Estimates, from a fitted model

Columns: ML-estimated Debye temperature [K]; ML-estimated atomic volume [Å³]; ML-estimated formation enthalpy [eV/at.]; ML-estimated modulus of compression [GPa]; ML-estimated melting temperature [kelvin]
MgSn₂Sb = 195, 27.3, -0.18, 45.3, 635
Pd₄Re₂Te₈ (R3̄) = 143, 24.8, -0.20, 33.8, 982
TiSeSn = 316, 19.77, -0.82, 92, 1482
Ga2Ir3Sm = 333, 16.96, -0.68, 187, 2133
BaIn4As2 = 185, 27.7, -0.43, 40.0, 897
Cu₁.₄₂₄Tl₀.₃₅₆S = 189, 17.72, -0.26, 50, 985
MgOs₂ = 308, 15.66, 0.02, 222, 2174
Fe₀.₃Cr₀.₇Ni₇ = 464, 11.07, -0.03, 198, 1577
CeNi₂P₂ = 376, 14.92, -1.05, 110, 1772
GaPrTe = 232, 26.8, -1.21, 61, 1579
S₂AuI = 138, 26.8, 0.02, 26.8, 612
Nb₅Ir₄ = 334, 16.09, -0.46, 278, 2247
Fe₇GeRhO₈ = 439, 10.90, -1.44, 162, 1498
GaSiP₂.₂₅Sb₀.₇₅ = 361, 20.8, -0.26, 68, 1088
ErOs₂ = 270, 17.55, -0.31, 233, 2689
NbC₃ = 760, 9.54, -0.13, 243, 2513
YbRu₂ = 225, 17.28, -0.26, 171, 1776
Al0.94Zn0.06 = 442, 16.91, -0.04, 75, 838
Fe₀.₉₇Cr₀.₀₃ = 473, 11.84, 0.03, 156, 1681
LaAl₄FeSi₂ = 463, 17.65, -0.47, 100, 1470
LaTiC₂ = 487, 15.11, -0.58, 129, 2433
TaVS2 = 382, 15.02, -1.06, 143, 2037
TeSe₂ (P4₁2₁2) = 158, 28.3, -0.03, 18.9, 612
HfAuIn = 271, 21.6, -0.52, 121, 1644